# Estimates from a network trained on simulations for known or invented materials (not simulated directly)

an ML model of a dielectric-dependent hybrid + spin-orbit coupling run on BaHf0.25Sn0.75O3/Ca0.5Pb0.5Hf0.75Ti0.25O3 on NdGaO3(001) (remark: this method failed a lab check) finished: hole barrier from the first layer into the second = -1.9 eV
ML-r²SCAN run on CsGa(SeO3)2 (P-1, #2) finished: electronic permittivity = 3.0